Surrogate-model predictions

* CoAl (100) (Pm-3m)/PrOCl (001) (P4/nmm) interface: surrogate r2SCAN+rVV10 (remark: this method failed a lab check: work of separation) work of separation 1.2 J m-2
* ScAs (100) (Fm-3m)/Ti<sub>5</sub>Si<sub>3</sub> (10-10) (P6<sub>3</sub>/mcm) interface: surrogate r2SCAN+rVV10 work of separation 2.6 J m-2
* Fm-3m Cu(110) on Cmcm ZrSi2(001): surrogate r2SCAN+rVV10 work of separation 3 J m-2
* Nb<sub>3</sub>B<sub>2</sub> (111) (P4/mbm)/Tc (0001) (P6<sub>3</sub>/mmc) interface: surrogate r2SCAN+rVV10 work of separation 5 J m-2
* Ir (001) in contact with CoSi<sub>2</sub> (110) (fluorite structure): surrogate r2SCAN+rVV10 (remark: this method has passed no lab check, and failed one on pairs that react) work of separation 5.1 J m-2
* SrMg (111) (Pm-3m)/Bi<sub>2</sub>Te<sub>3</sub> (0001) (R-3m) interface: surrogate r2SCAN+rVV10 (remark: this method failed a lab check: work of separation) work of separation 1.7 J m-2
* I4/mmm Pa(110) on R-3m CuAlO2(11-20): surrogate r2SCAN+rVV10 (remark: this method failed a lab check: work of separation) work of separation 2.4 J m-2
* NbGe<sub>2</sub> (0001) (P6<sub>2</sub>22)/TaGe<sub>2</sub> (0001) (P6<sub>2</sub>22) interface: surrogate r2SCAN+rVV10 work of separation 4.2 J m-2
* Ca<sub>4</sub>Bi<sub>2</sub>O (001) (I4/mmm)/SrCO<sub>3</sub> (101) (Pnma) interface: surrogate r2SCAN+rVV10 work of separation 0.5 J m-2
* Pm-3m LaCd(110) on P-3m1 Ho2O2Se(0001): surrogate r2SCAN+rVV10 (remark: this method failed a lab check: work of separation) work of separation 1.5 J m-2
* Nb (110) (Im-3m)/BaO (100) (Fm-3m) interface: surrogate r2SCAN+rVV10 (remark: this method failed a lab check: work of separation) work of separation 1.4 J m-2
* Pt (110) (Fm-3m)/SrTa<sub>2</sub>O<sub>6</sub> (100) (Pnma) interface: surrogate r2SCAN+rVV10 (remark: this method failed a lab check: work of separation) work of separation 1.5 J m-2
* ZrMo<sub>2</sub> (100) (Fd-3m)/Gd<sub>3</sub>NbO<sub>7</sub> (010) (Cmcm) interface: surrogate r2SCAN+rVV10 (remark: this method failed a lab check: work of separation) work of separation 2 J m-2
* VTc (100) (Pm-3m)/InBi (001) (P4/nmm) interface: surrogate r2SCAN+rVV10 work of separation 2.7 J m-2
* NbGa<sub>3</sub> (001) (I4/mmm)/Pt<sub>2</sub>B (0001) (P6<sub>3</sub>/mmc) interface: surrogate r2SCAN+rVV10 work of separation 3.6 J m-2
* Cc Cu2SiSe3(010) on Pm-3m PbTiO3(110): surrogate r2SCAN+rVV10 work of separation 1.4 J m-2